Output of a DFT surrogate for possibly hypothetical materials (not calculations)

With ML-r2SCAN+rVV10, we obtain for an orthorhombic Mo$_{2}$C(010)/fluorite-type PtIn$_{2}$(111) stack a shortest distance across of 2.27 Å. Calculations on a cubic InSb(110)/tetragonal Hf$_{3}$Te$_{2}$(001) stack with ML-r2SCAN+rVV10 yield a shortest distance across of 3.65 Å. With ML-r2SCAN+rVV10, we obtain for a hexagonal Zr$_{5}$Ge$_{3}$(10$\bar{1}$0)/proustite Ag$_{3}$AsS$_{3}$(11$\bar{2}$0) stack a shortest distance across of 2.46 Å. Calculations on a tetragonal CoGa$_{3}$(001)/cubic ZrOS(100) stack with ML-r2SCAN+rVV10 yield a shortest distance across of 2.04 Å. Calculations on a monoclinic MgMoO$_{4}$(010)/monoclinic Bi$_{2}$In$_{4}$S$_{9}$(100) stack, fit 2 with ML-r2SCAN+rVV10 yield a shortest distance across of 2.38 Å. With ML-r2SCAN+rVV10, we obtain for Fm-3m KCl(100) on Fm-3m ThO2(111) a shortest distance across of 2.78 Å. Calculations on a sulvanite-type Cu$_{3}$TaTe$_{4}$(110)/cubic ZrRu(110) stack with ML-r2SCAN+rVV10 yield a shortest distance across of 2.47 Å. With ML-r2SCAN+rVV10, we obtain for Ibam SiS2(100) on P63/mmc SrIn2P2(0001) a shortest distance across of 2.78 Å. Calculations on Fdd2 Au2O3(010) on I-42m Cu2WS4(001) with ML-r2SCAN+rVV10 yield a shortest distance across of 2.13 Å. Calculations on a cuprite Cu$_{2}$O(110)/trigonal SrMg$_{2}$As$_{2}$(0001) stack with ML-r2SCAN+rVV10 yield a shortest distance across of 1.99 Å. With ML-r2SCAN+rVV10, we obtain for a TiSi$_{2}$(021) [Cmcm]/hexagonal BN(0001) stack a shortest distance across of 3.34 Å. With ML-r2SCAN+rVV10, we obtain for R-3m Al4C3(0001) on Cc Ga2Se3(010) a shortest distance across of 2.14 Å. Calculations on an orthorhombic TiGe$_{2}$(111)/tetragonal Ni$_{3}$P(101) stack with ML-r2SCAN+rVV10 yield a shortest distance across of 2.24 Å. With ML-r2SCAN+rVV10, we obtain for a monoclinic CuAl(11$\bar{2}$)/cubic TaN(100) stack a shortest distance across of 1.99 Å. Calculations on Fm-3m Mg2Si(110) on Fm-3m VN(100) with ML-r2SCAN+rVV10 yield a shortest distance across of 2.11 Å. Calculations on Fm-3m LaMg3(100) on Fm-3m Cu(111) with ML-r2SCAN+rVV10 yield a shortest distance across of 2.53 Å.